Learned estimates of DFT results for known or invented materials:

Calculations on RbAsP2O7 [P21/c, no. 14] with ML-HSE yield a predicted band gap of 6.38 eV.
Calculations on a hexagonal K3As(10-10)/orthorhombic KO(111) stack with ML-r2SCAN+rVV10 with HSE06 band edges yield a valence offset (film less substrate) of 1.59 eV.